compound & space group & method & result \\
\hline
SrRhPtGa2 & P4/nmm & ML-r²SCAN & elastic stiffness constant C13 92 GPa \\
C₁₂H₁₁NO₂S₂ & P1̄, No. 2 & ML-r2SCAN+rVV10 shifted to the HSE06 gap & optical absorption coefficient for vertical transitions at a wavelength of 589 nm 0.0 per μm \\
FeAlTiO5 & Cmc21 & ML-r2SCAN+U & F_vib(50 K) 77.2 meV atom⁻¹ \\
hexagonal Be(0001) on top of cubic LaZn(111) & - & ML-r2SCAN+rVV10 & contact potential difference Φ(film) − Φ(substrate) 2.27 eV \\